Formula	Space group	Theory	Highest polar longitudinal optical phonon frequency [cm-1]
BaLaB₃O₇	#35	ML-r²SCAN	1274
LiScCO₄	#60	ML-r²SCAN	1616
BaLaAgTe₂Se	#63	ML-r2SCAN+rVV10 and r2SCAN	177
Dy2B4O9	P-1	ML-r²SCAN	1389
ScTiO₃	#62	ML-r2SCAN+U and HSE06	737
PdHfF₆	#148	ML-r2SCAN+U and HSE06	631
C₂₆H₃₈N₂	#2	ML-r²SCAN	3272
MgZnS₂	#115	ML-r2SCAN+rVV10 and r2SCAN	419
ErFe₂RuW₆I₄O₂₂	#82	ML-r2SCAN and HSE06	943
SeV2ScO6	P-4	ML-r2SCAN+U and HSE06	912
NdRhO₃	#62	ML-r²SCAN	637
KHg₅Cl₁₁	#12	ML-r2SCAN+rVV10 and r2SCAN	349
Na₃Li₃YBr₉	#14	ML-r2SCAN and r2SCAN+rVV10	302
AgMgGaTe₃	#8	ML-r2SCAN and r2SCAN+rVV10	287
CrOH	#62	ML-r2SCAN+rVV10 and r2SCAN	2373
CsScSe2	R-3m	ML-r²SCAN	277
RbTlF₄	#140	ML-r²SCAN	475
CaMnHf2O6	C2/c	ML-PBEsol+U	726
In₂Ga₂SiGeTe₂	#2	ML-r2SCAN and r2SCAN+rVV10	387
SrMg2Mn2CrAs2O9	P-1	ML-r2SCAN+U and HSE06	831
Pb₂UWO₈	#14	ML-r²SCAN	881
Mn₂FeZnO₆	#1	ML-r2SCAN+U and HSE06	711
RbLi₂Nb₆Sn₃BO₂₄	#2	ML-r²SCAN	1087
C₈H₇CuO₂S	#7	ML-r²SCAN	3363
Sr6VGe2SbO14	C2/m	ML-r2SCAN+U and PBEsol+U	779
KY₂CuS₄	#63	ML-r2SCAN+rVV10 and r2SCAN	349
CrInFe3Cu3O7	P-1	ML-r2SCAN and r2SCAN+rVV10	698
PtWSe₄	#8	ML-r2SCAN and r2SCAN+rVV10	294
CdTe₂O₅	#15	ML-r²SCAN	787
Rb3Dy2Br9	R-3c	ML-r2SCAN and r2SCAN+rVV10	216
Ca₂SnGaS₆	#1	ML-r2SCAN+U and HSE06	417
Hg₃InSe₄Br	#186	ML-r2SCAN+rVV10 and r2SCAN	235